Estimates, from a fitted model

# ML-estimated bandgap [electron volts]; ML-estimated linear thermal expansion coefficient [ppm/°C]
SiS<sub>0.02</sub>O<sub>1.98</sub>: 8.39 12.4
Ag<sub>2</sub>In<sub>2</sub>Si<sub>0.92</sub>Ge<sub>0.08</sub>Se<sub>6</sub>: 1.72 9.2
Sr<sub>6</sub>Sn<sub>3</sub>P<sub>4</sub>Se<sub>18</sub>: 1.88 16.0
RbEr(IO<sub>3</sub>)<sub>4</sub>: 4.17 26.8
Ba<sub>2</sub>Li<sub>2</sub>Hg<sub>2</sub>SeS<sub>4</sub>: 2.16 15.3
NaZn4(BiO3)3: 2.76 10.9
SeS<sub>0.97</sub>O<sub>0.03</sub>: 2.14 31.9
R-3 MgPdO<sub>3</sub>: 1.94 8.4
Al<sub>0.96</sub>La<sub>0.04</sub>N: 5.48 4.3
Cu<sub>2</sub>Al<sub>2</sub>TeSe<sub>3</sub>: 2.40 8.5
Ba<sub>2</sub>Al<sub>2</sub>Se<sub>5</sub>: 3.26 13.8
Nd<sub>3</sub>O<sub>4</sub>: 4.20 11.9
K<sub>5.4</sub>Na<sub>0.6</sub>Sn<sub>2</sub>O<sub>7</sub>: 3.56 21.5
Sb<sub>0.1</sub>Bi<sub>0.9</sub>SI: 1.60 22.9
Ca<sub>0.8</sub>Mg<sub>0.2</sub>SnN<sub>2</sub>: 2.36 9.6
Pb<sub>0.82</sub>Sn<sub>0.18</sub>Se: 0.05 20.1